Rough figures, taken from calculations and perturbed at random

Formula & Symmetry & System & Method & Remark & Result \\
\hline
wurtzite AlN & P63mc & hafnium on the aluminum site beside beryllium in place of one aluminum atom & approximate HSE06 & - & +1/0 charge-state transition energy above the VBM 0.35 eV \\
orthorhombic Si2N2O & - & complex of the O monovacancy and a single Si vacancy at nearest-neighbour separation & approximate HSE06 & the host may rearrange around v_O–v_Si(+2); a lower state of v_O–v_Si(+2) may be missing; v_Si can rearrange into a lower defect & complex binding energy for total charge +2 3.97 eV \\
zinc-blende GaAs & - & Ga on As's site next to N on As's site & approximate HSE06 & - & binding energy of the complex formed via Ga_As(+1) + N_As(0) → Ga_As–N_As(+1) 0.11 eV \\
In0.5Ga0.5As, with In and Ga in alternate (001) planes (the real alloy is mostly random) & - & substitutional Te on the As site and a vacancy left by a missing Ga atom side by side & approximate HSE06 & v_Ga can rearrange into a lower defect & defect-pair binding energy for Te_As(+1) + v_Ga(-3) → Te_As–v_Ga(-2) 1.34 eV \\